Sc2NbB4 in Imm2, orthorhombic, pair of B_Sc and Sc_B antisite defects, charge: 0; ML-r²SCAN; close anti-site pair energy 7.69 eV
Ir(001)–TiC(001) (rock salt structure) interface; ML-r2SCAN+rVV10 (remark: this method failed a lab check); reversible work per unit area to separate the interface into two free surfaces 4.06 J/m^2
S0.36Ge0.31Te0.27Se0.06 glass; ML-r2SCAN+rVV10 (remark: a learned potential made the glass); density (d) 4.01 g/cm3
In(101)–CuAlO2(01−12) (delafossite structure) interface; ML-r2SCAN+rVV10 (remark: this method failed a lab check); reversible work per unit area to separate the interface into two free surfaces 0.68 J/m^2
C22H26Br2N2O2 in P-1, triclinic; ML-r2SCAN+rVV10; me* 5.6 m_0
Sr2PdSi2 in C2/m, monoclinic; ML-r²SCAN; E_f -0.63 eV/atom
CuZn2AlSe4 in I-42m, tetragonal; ML-r²SCAN (remark: without LO-TO splitting); ω_max(Γ) 352 cm^-1
AgHo2S4 in Fd-3m, (100) surface; ML-r²SCAN; surface formation energy 0.54 J/m^2
ZrSe3(001) [P21/m] with a KF(100) [Fm-3m] overlayer; ML-r2SCAN+rVV10 with HSE06 band edges; VBM of KF relative to ZrSe3 -2.19 eV
Sc6B5N in I-43m, cubic; ML-r²SCAN; bulk modulus 136 GPa
Se0.52As0.33Sb0.11Si0.04 glass; ML-r2SCAN+D3 (remark: a learned potential made the glass); ΔEf -0.08 eV/atom
SrTa2O6(100) [Pnma] with a CrSi2(10-10) [P6222] overlayer; ML-r2SCAN+rVV10 with HSE06 band edges; VBM of CrSi2 relative to SrTa2O6 4.32 eV
crystalline NbVN2/a-HfO2, with 7 interfacial O atoms per nm²; ML-r²SCAN (remark: a learned potential made the glass; this method failed a lab check); effective gate work function φm,eff 5.30 eV
SiGe(001)–RhO2 interface; ML-r2SCAN with HSE06 band edges (remark: this method failed a lab check); Ec − EF at the interface 0.77 eV
As0.67Te0.33 glass; ML-r2SCAN+rVV10 (remark: a learned potential made the glass); energy of formation 0.14 eV/atom
Zn0.625Mg0.375S0.125Se0.875/AlAs, coherently strained to (001)-oriented GaP; ML-HSE06 with spin–orbit coupling (remark: this method failed a lab check); CBM of AlAs relative to Zn0.625Mg0.375S0.125Se0.875 -0.20 eV